# Learned estimates of DFT results for real and hypothetical materials (not calculations)

At the ML-r2SCAN+rVV10 level, a-(TiO$_2$)$_{0.773}$(Al$_2$O$_3$)$_{0.227}$ (remark: a learned potential made the glass) shows a volumetric mass density of 3.69 g/cm^3.
According to an ML model of a learned potential, amorphous As40Ge9Ga9Te42 has a volumetric mass density of 5.13 g/cm^3.
At the ML-r²SCAN level, AgCu$_5$ [Cmmm, no. 65] shows a modulus of rigidity (G) of 45.5 GPa.
According to ML-r2SCAN+D3, amorphous As58Ga10Ge32 (remark: a learned potential made the glass) has an estimated electronic gap not counting tail states of 1.41 eV.